Estimates, from a fitted model

# ML-estimated atomic volume Ω [Å³]; ML-estimated compression modulus [GPa]; ML-estimated melting temperature [K]
SrCdO2 | 14.75 108 1936
LuInCr2 | 18.56 88 1519
Gd5Sn3 | 28.9 57 1958
Dy2Fe2As4Br2O13 | 15.00 67 1297
tetragonal SrY2PdO5 (P4/mbm, No. 127) | 13.26 144 2241
Na4Ge2Se5 | 25.4 25.8 900
BaP2H12CN2O11 | 10.02 27.2 640
Ca2BIN2 | 20.6 52 1521
H2C5Br2O3 | 14.35 10.4 451
ditantalum silicide | 16.02 221 2949
TlCoNi | 14.62 116 1037
tetragonal Sr2LaTaCu2O8 (P4/mmm, No. 123) | 12.84 123 1842
K6Ca3Ag3Sb4P | 32.3 23.8 1029
Bi3OsO7 | 14.35 97 1313
Cu2As9P3S8.28Te0.72Ga2 | 23.7 35.1 860
La3GdMn4S10 | 21.5 71 1704
BaCdGeS4 | 26.2 35.1 1313
La2EuCl | 34.7 28.6 1245
Pb2LaTaO6 | 15.23 97 1745
Rb2MgSnSe4 | 30.9 18.6 1084
SrAg2GeTe4 | 30.2 32.1 1030
BaPr3Ta2H3O12 | 12.85 111 1640
ZrTeH5NC | 13.20 21.9 764
Pb5CaO6 | 18.99 29.6 1148